crystal, symmetry, system, method, result
SbAs, P2/m, (101) surface, ML-RPBE, energy of hydrogen adsorption with the revised Perdew–Burke–Ernzerhof (RPBE) functional 0.6 eV
YPdGa (20-21) surface, "P-6m2, hexagonal", -, ML-RPBE, energy of hydrogen adsorption with the revised Perdew–Burke–Ernzerhof (RPBE) functional -0.4 eV
Ti2CrGa6 (001) surface, "Fddd, orthorhombic", -, ML-r2SCAN, energy of adsorption of OOH (r²SCAN meta-GGA) 2.7 eV
MnCrGe2 (102) surface, "P2_1, monoclinic", -, an ML model of the study of adsorption in HSE06 (starting from r2SCAN's structures), E_ads(F) from HSE06 -0.7 eV
AgAuSb4 (11-1) surface, "P2_1/c, monoclinic", -, an ML model of the study of adsorption in HSE06 (starting from r2SCAN's structures), E_ads(Cl) from HSE06 -0.3 eV
BePo (110) surface, "F-43m, cubic", -, ML-r2SCAN, fluorine adsorption energy calculated with the r²SCAN functional -0.9 eV
ScTi2InN2 (10-10) surface, "P6_3mc, hexagonal", -, ML-RPBE, energy of hydrogen adsorption with the revised Perdew–Burke–Ernzerhof (RPBE) functional -0.5 eV
Ba2InTaO6 (210) surface, "P2_1/c, monoclinic", -, an ML model of the study of adsorption in HSE06 (starting from r2SCAN's structures), E_ads(H) from HSE06 -0.5 eV
Ta6Zn6NiAs2Os (010) surface, "P1, triclinic", -, an ML model of the study of adsorption in HSE06 (starting from r2SCAN's structures), ΔE_ads(CO) at the HSE06 level -2.2 eV
HfMg4N4 (001) surface, "I4/m, tetragonal", -, ML-r2SCAN, carbon adsorption energy calculated with the r²SCAN functional 2.7 eV
ordered Ta0.25Nb0.75Rh (120) surface, "Pmmn, orthorhombic", -, ML-RPBE, energy of hydrogen adsorption with the revised Perdew–Burke–Ernzerhof (RPBE) functional -0.7 eV
Li2TiN, P63/mmc, (30-31) surface, an ML model of the study of adsorption in HSE06+D4 (starting from r2SCAN's structures), E_ads(O) from HSE06+D4 -2.8 eV